Estimated by a model fitted to DFT

NdHg(100) covered by Zr5Al3C(10-10) | ML-predicted r2SCAN+rVV10 | work of separation (WoS) 2.63 J m⁻²